Task: estimate the ML-DFT-HSE06 result for monoclinic C5H10Cl2O2 [Cc].
Answer: high-frequency dielectric constant 2.33

Q: What does ML-DFT-r2SCAN give for monoclinic HgAl2Se3 [P2_1/m]?
A: The clamped-ion permittivity ε_∞ computed with the r2SCAN functional is 5.72.